Learned estimates of DFT results for materials that may not exist:

Ca2Ge3O8 (space group C2/m) was studied in ML-r²SCAN, where its cohesive energy per atom equals 5.30 eV/atom. Within ML-r²SCAN, CaAl2O4 (space group P-3m1) is found to have a cohesive energy per atom of 6.15 eV/atom. Within ML-r²SCAN, Ba2Na4Ga4Se7 (space group I4/mmm) is found to have a cohesive energy per atom of 3.45 eV/atom. Within ML-r²SCAN, Li3Rh2NpS6 (space group C2/m) is found to have a cohesive energy per atom of 4.38 eV/atom.